| Formula | Space group | Theory | Estimated band gap [eV] |
|---|---|---|---|
| Y3PuZr4Se9S3 | P63mc | ML-HSE06 | 0.12 |
| Sc2Te | C2/m | ML-HSE06 | 0.00 |
| AlCrGd₃S₇ | #1 | ML-DD-r²SCANH with spin-orbit coupling | 1.93 |
| AsP₃S₆ | #11 | ML-HSE06 | 1.70 |
| In₂KNa₉O₈ | #2 | ML-HSE06 | 3.11 |
| BeKP | #216 | ML-HSEsol | 2.00 |
| As₂₈S₅ | #7 | ML-HSE06 | 1.19 |
| AgO₇PTi₂ | #1 | ML-HSE06 | 3.33 |